Values estimated by a neural network for real and hypothetical materials:

Calculations on In2LaPt2 (P4/nmm) with ML-DFT (r2SCAN) yield a dielectric loss factor ε″ at 633 nm wavelength of 12.3.
Calculations on AgBiC2Ta4 (P-6m2) with ML-DFT (r2SCAN) yield a dielectric loss factor ε″ at 633 nm wavelength of 19.6.